Estimates for ideal, clean interfaces

At the ML-predicted r²SCAN+rVV10 level, SrNbO3(100) on YGa2(10-11) shows a work of separation of 2 J m⁻².
At the ML-predicted r²SCAN+rVV10 level, Mo2B(001) on AlInP2(100) [zincblende (110)] (remark: this method failed a lab check: work of separation) shows a work of separation of 3.1 J m⁻².
At the ML-predicted r²SCAN+rVV10 level, CuSe2(001) on Fe(110) shows a work of separation of 2.7 J m⁻².
At the ML-predicted r²SCAN+rVV10 level, WSi2(001) on PbCl2(001) (remark: this method failed a lab check: work of separation) shows a work of separation of 0.7 J m⁻².
At the ML-predicted r²SCAN+rVV10 level, P6/mmm ThNi2(10-11) on P42/nmc ZrO2(001) (remark: this method failed a lab check: work of separation) shows a work of separation of 1.7 J m⁻².
At the ML-predicted r²SCAN+rVV10 level, TmIn3(100) on Mg2Ge(110) (remark: this method failed a lab check: work of separation) shows a work of separation of 1.5 J m⁻².
According to ML-predicted r²SCAN+rVV10, CuZn(110) on LaOCl(001) (matlockite structure) (remark: this method failed a lab check: a work of adhesion's change between two substrates) has a work of separation of 0.4 J m⁻².
According to ML-predicted r²SCAN+rVV10, Rb2Se(111) on Na2Te(111) has a work of separation of 0.3 J m⁻².
At the ML-predicted r²SCAN+rVV10 level, Ti3AlC(100) on Co2B(110) shows a work of separation of 4.5 J m⁻².
According to ML-predicted r²SCAN+rVV10, ZrTe(10-11) on PtCoO2(01-12) has a work of separation of 2.9 J m⁻².
According to ML-predicted r²SCAN+rVV10, CoGa(110) on RbErS2(0001) (remark: this method failed a lab check: work of separation) has a work of separation of 0.3 J m⁻².
According to ML-predicted r²SCAN+rVV10, Hf5Ge3(10-10) on fcc Co(100) has a work of separation of 4.4 J m⁻².
At the ML-predicted r²SCAN+rVV10 level, YNi2(111) on Sb2Te2Se(0001) (remark: this method failed a lab check: work of separation) shows a work of separation of 1.8 J m⁻².
At the ML-predicted r²SCAN+rVV10 level, PdSi(011) on YGa2(10-11) shows a work of separation of 2.1 J m⁻².
At the ML-predicted r²SCAN+rVV10 level, In(101) in contact with TaB(111) (remark: this method has passed no lab check, and failed one on pairs that react) shows a work of separation of 2.4 J m⁻².
At the ML-predicted r²SCAN+rVV10 level, Pt3Ge(101) on TbMg(110) shows a work of separation of 3.6 J m⁻².
According to ML-predicted r²SCAN+rVV10, Ti(10-11) on FeSn(20-21) has a work of separation of 3.5 J m⁻².
According to ML-predicted r²SCAN+rVV10, P6/mmm YB2(10-11) on P6222 NbSi2(10-10) has a work of separation of 3.4 J m⁻².
According to ML-predicted r²SCAN+rVV10, NiAl(110) on CuInS2(110) (remark: this method failed a lab check: work of separation) has a work of separation of 1.3 J m⁻².
According to ML-predicted r²SCAN+rVV10, AgCu2PS4(010) on SnS2(0001) has a work of separation of 0.3 J m⁻².
At the ML-predicted r²SCAN+rVV10 level, Pnma Ru2Si(001) on Fm-3m ScSb(100) shows a work of separation of 2.2 J m⁻².
According to ML-predicted r²SCAN+rVV10, InVO4(010) on PdF4(110) has a work of separation of 2.1 J m⁻².
According to ML-predicted r²SCAN+rVV10, Zr2Si(001) on Mn2Au(001) has a work of separation of 3.4 J m⁻².
According to ML-predicted r²SCAN+rVV10, Al(100) on CuInSe2(110) (remark: this method failed a lab check: work of separation) has a work of separation of 0.8 J m⁻².